Estimated by a model fitted to DFT

diamond-cubic Ge, diffusion of Ge-site vanadium via Ge vacancies, charge state +2 by ML-predicted HSE06 -> migration barrier 1.5 eV
wurtzite GaN (#186), Br on the N site next to a Cr interstitial defect (Br_{N}–Cr_{i}) by ML-predicted HSE06 -> complex binding energy (positive = bound) for (Br_{N}–Cr_{i})⁰ from Br_{N}⁰ + Cr_{i}⁰ 0.42 eV
rutile GeO2 (#136), Mg on the Ge site next to a Mn interstitial defect (Mg_{Ge}–Mn_{i}) by ML-HSE06 -> complex binding energy (positive = bound) for EF = Ev + Eg/2 2.56 eV
low quartz (O2Si), F on the O site next to a Li interstitial defect (F_{O}–Li_{i}) by estimated HSE06 -> complex binding energy (positive = bound) for (F_{O}–Li_{i})²⁺ from F_{O}⁺ + Li_{i}⁺ -1.11 eV